In place of calculations or measurements, all entries below give a machine-learned model's estimate of what the named method would yield. Some random noise has been added.

In the ML-estimated r²SCAN+rVV10 description of the Nb (110)/N-ended ε-Fe2N-structured Ta2N (-12-11) stack with 11.8 atoms/nm² of zirconium between the layers (remark: this method has passed no lab check, and failed one on pairs that react), the relaxed work of separation (impurity left on the energetically preferred surface) is 3.7 J/m².
Here the binding energy of the added interstitial for a single CV defect in Ge after capturing zirconium at an interstitial site (remark: all defects neutral) is given by ML-estimated hybrid DFT (HSE06) as 4.37 eV.
For a system consisting of the AgMg (110)/TiSi-ended Mn5Si3-structured Ti5Si3 (10-11) interface with fluorine at an areal density of 9.0 nm^-2 (remark: this method has passed no lab check, and failed one on pairs that react), the ML-estimated r²SCAN+rVV10 relaxed work of separation (cost per unit area of detaching the film, with the impurity on the more favourable face) is 1.29 J/m².
Note on interstitial Au next to interstitial F in α-quartz SiO2 (P3221): binding energy of the complex (> 0 is attractive) for neutral defects with ML-estimated hybrid DFT (HSE06) is 2.7 eV.
We report the ML-estimated DFT (r2SCAN) solute segregation energy (energy with the dopant at its preferred interface site less that with it in the semiconductor) for an interface between Sc5Si3 and Si (111) containing interstitial tantalum (remark: an idealized interface) as -2.8 eV.
The ML-estimated hybrid DFT (HSE06) value of the binding energy (positive if they attract) (between neutral defects) for Ga-site In complexed with Ga-site Re in zinc-blende GaAs (F-43m) is 0.27 eV.
ML-estimated hybrid DFT (HSE06) | Sb on Sn's site next to interstitial Zn in rutile SnO2 (P42/mnm) | pairing energy (neutral defects, positive if bound) | about -0.1 eV
What does ML-estimated hybrid DFT (HSE06) give for the binding energy of the complex for neutral defects (> 0 is attractive) of the complex formed by platinum in an interstitial position and chromium in an interstitial position in monoclinic O2Zr (P2_1/c)? 0.3 eV.
What does ML-estimated r²SCAN+rVV10 give for the impurity-modified work of separation of a film of Ir (111) on Al-ended 312 MAX-structured Ti3AlC2 (0001) with an amount of fluorine equivalent to 0.67 ML at the interface (remark: this method has passed no lab check, and failed one on pairs that react)? 3.4 J/m².
The ML-estimated hybrid DFT (HSE06) functional places the association energy for neutral defects (> 0 is attractive) for vanadium at an interstitial site complexed with a Se-for-N substitution in BN (F$\bar{4}$3m, no. 216) at 0.09 eV.
Within ML-estimated hybrid DFT (HSE06), the attachment energy (one extra neutral interstitial joining a neutral cluster, positive if bound) for interstitial zirconium trapped by the vacancy-dopant cluster S3V in diamond-cubic Ge (Fd-3m) comes to 2.7 eV.
Next is a substitutional selenium atom at the interface of Si (110) with an overlayer of TiCu2Al (relaxed from COD 1541231) (remark: an idealized interface), where ML-estimated DFT (r2SCAN) puts the segregation energy (energy change on moving the dopant from inside the semiconductor to its most stable interface site) at about -2.47 eV.
Property: total vacancy-dopant binding energy; system: a vacant site bordered by three Sb and one Se in substitutional positions in Si (remark: all defects neutral); ML-estimated hybrid DFT (HSE06) value: 7.0 eV.
